Learned estimates of DFT results for real and hypothetical materials (not first-principles results).

Within ML-r²SCAN+rVV10, LiTl2ScCl6 [Fm-3m] is found to have a predicted band-gap energy of 4.05 eV.